# Machine-learning estimates

La6As2TeSe3 (C2/m) was studied in ML-r2SCAN+rVV10, where its predicted band gap equals 0.0 eV.
a stack with a mixed oxide of praseodymium (75%) and dysprosium (25%) between amorphous SiO$_{2}$ and amorphous HfO$_{2}$ was studied in ML-r²SCAN (remark: a learned potential made the glass; this method failed a lab check; the HfO2 is largely crystalline), where its V$_{th}$ shift equals -0.56 V.